# Predictions of a model fitted to DFT for real and hypothetical materials

RaMg2Nd6O12 (P-6, hexagonal) was studied in ML-r²SCAN shifted to the HSE06 gap, where its linear absorption coefficient (direct transitions, 589 nm) equals 0.0 per μm.
GaAs0.0625Sb0.9375/In0.25Ga0.75As0.25Sb0.75 on In0.1875Al0.8125As(001) was studied in ML-HSE06 + SOC, where its predicted band gap of GaAs0.0625Sb0.9375 equals 0.60 eV.